Task: estimate the ML-DFT (r2SCAN) result for BaLaMgAlO5 in I-4.
Answer: shear modulus 72 GPa

Task: estimate the ML-r2SCAN with HSE06 band edges result for the H-terminated diamond(110)–Mo₃Ge interface (remark: this method failed a lab check).
Answer: electron barrier 4.91 eV

Q: What does ML-r2SCAN+rVV10 give for orthorhombic In₂MgCs₄As₄ in Pccm, No. 49 (remark: without LO-TO splitting)?
A: The top optical phonon is 283 cm⁻¹.

Task: estimate the ML-r2SCAN with HSE06 band edges result for N replacing P in trigonal AlSiP in P3m1, No. 156 (in the growth limit that most favours this defect) (remark: further charges may be stable).
Answer: formation energy with Fermi level in mid gap 1.65 eV